# Neural-network predictions for possibly hypothetical materials (not simulated directly)

Within ML-r2SCAN, orthorhombic SnCu₂Pr₂ (#65) is found to have a ρ(300 K) of 52 μΩ cm.

tetragonal Al₂GaSi₂As₃ (#88) was studied in ML-r2SCAN, where its formation energy equals -0.31 eV atom⁻¹.

the monoclinic RhSb₂(110) surface (#14) was studied in an ML model of the study of adsorption in HSE06+D4 (starting from r2SCAN's structures), where its ΔE_ads of H (HSE06-D4) equals -0.30 eV.

the trigonal Nb₂LaC₄(10-12) surface (#164) was studied in ML-r2SCAN, where its WF equals 3.03 eV.

Within ML-BEEF-vdW, on RPBE's structures, the triclinic Bi₂Ni₃₇O₄₀(1-11) surface (#2) is found to have a BEEF-vdW oxygen adsorption energy E_ads of 1.59 eV.

Within ML-r2SCAN+rVV10, non-crystalline In₀.₅₂Hf₀.₃₁Zr₀.₁₇O₁.₇₄ (remark: a learned potential made the glass) is found to have an E-modulus of 121 GPa.

Within ML-r2SCAN+rVV10 and HSE06, monoclinic In₂CeCsSe₃O₂ (#5) is found to have an optical permittivity ε_opt of 4.34.

Within ML-HSE06, tetragonal SnRaK₂Te₄ (#121) is found to have an estimated bandgap of 1.58 eV.

Pbcn FeAl3Si2(100) on Fm-3m GeO(100), fit 3 was studied in ML-r2SCAN+rVV10 (remark: this method failed a lab check), where its work per unit area to separate the interface into two free surfaces equals 1.27 J m-2.

tetragonal Al₂TeO₆ (#92) was studied in ML-r2SCAN, quasi-harmonic to first order, where its r2SCAN-calculated average linear thermal expansivity at T = 300 K equals 4.4 ×10⁻⁶ K⁻¹.

orthorhombic GaInSr (#44) was studied in ML-HSE06, where its estimated bandgap equals 0.00 eV.

Within ML-r2SCAN+U, orthorhombic CrO₂ (#61) is found to have a formation energy of -2.01 eV atom⁻¹.

Within ML-HSE06, tetragonal GaPO₄ (#82) is found to have an optical permittivity ε_opt of 2.29.

Within ML-r2SCAN, non-crystalline S₀.₇₂Ge₀.₂P₀.₀₈ (remark: a learned potential made the glass) is found to have a density (d) of 2.39 g/cm³.

Within ML-r2SCAN, the orthorhombic AlGa₂Sc₃(100) surface (#65) is found to have a WF of 3.94 eV.

Within ML-r2SCAN, crystalline Au3Ti on amorphous Al2O3 with 4.5 O/nm² between them (remark: a learned potential made the glass) is found to have a work of adhesion W_ad for rigid separation of 2.78 J m-2.

amorphous Si47La33Al20 oxide was studied in ML-HSE06 (remark: a learned potential made the glass), where its estimated band gap including tail states equals 5.70 eV.

Ag(111) on Si-ended La2SiO5(010) (X1 oxyorthosilicate structure) was studied in ML-r2SCAN+rVV10 with HSE06 band edges, where its E_c − E_F at the interface equals 2.43 eV.

monoclinic CrCoLiO₄ (#15) was studied in ML-HSE06, where its optical permittivity ε_opt equals 5.49.

non-crystalline Te₀.₅₅Ge₀.₂₃Se₀.₂₂ was studied in an ML model of a learned potential, where its mass per unit volume equals 4.97 g/cm³.

the monoclinic Ga₂O₃(100)/hexagonal InN(10-10) interface was studied in ML-r2SCAN+rVV10 (remark: this method failed a lab check), where its work per unit area to separate the interface into two free surfaces equals 1.05 J m-2.

Within ML-r2SCAN and r2SCAN+rVV10, monoclinic NbPb₁₅Te₂₄ (#15) is found to have a static k value of 49.4.

Within ML-r2SCANh, orthorhombic ScKF₄ (#63) is found to have a static k value of 7.2.

amorphous Mo40Ge26Al18Hf16 oxide was studied in ML-r2SCAN (remark: a learned potential made the glass), where its DC dielectric constant equals 9.5.

Within ML-r2SCAN, tetragonal LaTe₄In₂Sn (#129) is found to have a formation energy of -0.75 eV atom⁻¹.

Within an ML model of the study of a defect (r2SCAN, against HSE06's band edges), an O interstitial in rhombohedral CdRaO₂ (#166) (remark: further charges may be stable) is found to have a formation energy of the defect with the Fermi level at mid-gap, under growth conditions that favour it of 1.32 eV.

trigonal TcSnBi₁₄As₈S₁₂ (#156) was studied in ML-r2SCAN+rVV10, where its K_0 equals 41.3 GPa.

Within ML-DD-RSH-CAM, a vacancy on the N sublattice in monoclinic C₁₂H₁₁N₃ (#4) (remark: further charges may be stable) is found to have a (-/0) level relative to the valence band maximum of 3.77 eV.

Within ML-r2SCAN, orthorhombic Al₆NiRh₅ (#65) is found to have a K_0 of 207 GPa.

non-crystalline Zr₀.₅Sr₀.₅O₁.₅ was studied in ML-r2SCAN+rVV10 (remark: a learned potential made the glass), where its E_form equals -3.47 eV atom⁻¹.

Within ML-r2SCAN, orthorhombic CuZn₂V₁₂TeSe₄ (#69) is found to have a plasma frequency of 1.69 eV.

hexagonal GaTe (#187) was studied in ML-r2SCAN and r2SCAN+rVV10, where its static k value equals 10.0.